# Approximate values from a learned model for materials that may not exist

Q: What does ML-r²SCAN give for InLaPo₃ in Pna2₁?
A: The static εr is 21.5.

Task: estimate the ML-HSE06+D3 result for LaAlS3 in P21/c.
Answer: static εr 14.4

Q: What does ML-r²SCAN give for Ca₃MoO₆ in R3?
A: The static εr is 17.7.

Q: What does ML-r2SCAN and HSE06 give for La3GaTe6 in C2?
A: The static εr is 16.2.

Task: estimate the ML-r²SCAN result for AgNbGeO4 in I-4.
Answer: static εr 10.9

Task: estimate the ML-r²SCAN result for AlCd₃Ga₂LiS₈ in Cmm2.
Answer: static εr 8.2

Task: estimate the ML-r²SCAN result for CdCuFO₃Sb in P6̄.
Answer: static εr 12.4

Task: estimate the ML-r2SCAN+U and HSE06 result for Na2Pt(SO4)2·2H2O in P21/c.
Answer: static εr 5.71

Q: What does ML-r2SCAN and r2SCAN+rVV10 give for CdCl₃Cs in Pnma?
A: The static εr is 7.3.

Task: estimate the ML-r²SCAN result for Al₄C₃NY in C2/m.
Answer: static εr 28.3

Q: What does ML-r2SCAN+rVV10 give for Ti2Al2Ru2O11 in Cm?
A: The static εr is 26.6.

Q: What does ML-r2SCAN0 give for NdO₆Sc₂Y in Pm?
A: The static εr is 23.0.

Task: estimate the ML-r²SCAN result for BiLiO₇P₂ in P2₁.
Answer: static εr 11.7

Task: estimate the ML-r²SCAN result for KO₄PdV in P1.
Answer: static εr 7.5

Q: What does ML-r2SCAN and HSE06 give for CaVTeO6 in P312?
A: The static εr is 13.4.

Q: What does ML-HSE06 give for Ge₂O₁₀PtSnSr₂ in Pna2₁?
A: The static εr is 10.2.

Task: estimate the ML-r²SCAN result for KNaYNbO5 in Cc.
Answer: static εr 12.8

Q: What does ML-r²SCAN give for H₃K₅O₁₄S₅ in R3?
A: The static εr is 5.74.

Task: estimate the ML-r²SCAN result for AgGaSeS in Cc.
Answer: static εr 9.8

Q: What does ML-r²SCAN give for PbCrF4 in I4/mcm?
A: The static εr is 19.5.

Task: estimate the ML-r2SCAN and r2SCAN+rVV10 result for AsGa₃Se₃ in R3m.
Answer: static εr 11.5

Task: estimate the ML-r2SCAN and r2SCAN+rVV10 result for CoGd₂S₄ in C2/c.
Answer: static εr 19.9

Task: estimate the ML-r²SCAN result for BaO₆V₂ in C2/c.
Answer: static εr 9.1

Q: What does ML-r2SCAN and r2SCAN+rVV10 give for Br₈Cs₂Hg₃ in C2/m?
A: The static εr is 8.1.